Rough figures, taken from calculations and perturbed at random.

Next is a nearest-neighbor Y_Al–V_Al pair in corundum (aluminum oxide) (remark: Y_Al–v_Al can rearrange into a lower defect), where approximate DFT-r2SCAN puts the metastable transition level ε(−2/−1) measured from the VBM at 0.75 eV.
In approximate r2SCAN+rVV10 with HSE06 band edges, the conduction band offset ΔEc (positive if lower in MoTeSe) associated with monolayer Mo0.75W0.25Te2 stacked on monolayer MoTeSe is 0.9 eV.
With exchange and correlation described by approximate DFT-r2SCAN, the dopant energy on the Si sublattice deep inside Si0.5Ge0.5, relative to the primary interface site for a substitutional Te impurity (Ge or Si site) at the Si0.5Ge0.5-on-Si(111) interface (1.95 x 10^14 cm^-2) (remark: the alloy is an ordered stand-in) is 0.21 eV.
Approximate DFT-r2SCAN barrier to migration in the [0 0 1] direction for Mn migration by the interstitial mechanism in ZrSiO4 (I41/amd, zircon-type, charge +3, unpaired electrons: 4): 0.4 eV.
For a system consisting of a nearest-neighbor C_O–Y_Zr pair in m-zirconium dioxide, the approximate DFT-r2SCAN lowest obtained energy ΔE_min at 4.52 Å defect spacing and charge -3, measured from the closest-pair configuration is about -0.1 eV.
For Pr2O2S(01-11) [P-3m1]/MgCN2(01-12) [R-3m] (remark: 4f levels left out), approximate r2SCAN+rVV10 with HSE06 band edges gives the valence band offset ΔEv (positive if lower in MgCN2) as 0.67 eV.
Approximate DFT-r2SCAN predicts the barrier to migration in the [0 0 1] direction for Fe migration by the interstitial mechanism in SiO2 (P3221, α-quartz, charge +1, unpaired electrons: 3) to be about 0.22 eV.
Within the approximate DFT-HSE06 approximation, the metastable transition level ε(+4/+5) measured down from the CBM for a nearest-neighbor C_O–Zn_Ga pair in β-gallium(III) oxide (C2/m, no. 12) (remark: the host may rearrange around C_O–Zn_Ga(+5); C_O–Zn_Ga(+5) may not be converged) takes the value 2.33 eV.
For a nearest-neighbor Ag_Zn–N_O pair in wurtzite zinc(II) oxide (P63mc, no. 186), approximate DFT-HSE06 gives the pairing energy (neutral defects, > 0 is attractive) as 1.05 eV.
Note on monolayer ZrSe3 stacked on monolayer PdSe2: conduction band offset ΔEc (positive if lower in PdSe2) with approximate r2SCAN+rVV10 with HSE06 band edges is about -1.43 eV.
If approximate r2SCAN with HSE06 band edges is used for IrO2 on diamond(111) (remark: this method failed its lab check), the resulting Schottky barrier Φn is 4.17 eV.
In the approximate DFT-r2SCAN description of Mg migration by the interstitial mechanism in ZnSe (F-43m, zinc-blende, charge +2), the migration barrier in all three dimensions is 0.72 eV.
Modelling monolayer CF stacked on monolayer InSe with approximate r2SCAN+rVV10 with HSE06 band edges, one finds that the conduction band offset ΔEc (positive if lower in InSe) is -0.1 eV.
